Neural-network predictions for real and hypothetical materials (not simulated directly):

compound  symmetry  system  functional  remark  result
amorphous Si25.7La13.2O40.9N20.2  -  -  ML-HSE06  a learned potential made the glass  predicted gap with tail states 4.36 eV
MgZr6Fe2As2P2  I4/mmm  (001) surface  ML-r2SCAN  -  work function 3.25 eV
ZrB2C2  P4/mbm, No. 127  (100) surface  ML-r2SCAN  -  work function 3.60 eV
MgFeGa  P4/nmm, No. 129  (001) surface  ML-r2SCAN  -  surface energy 0.74 J/m²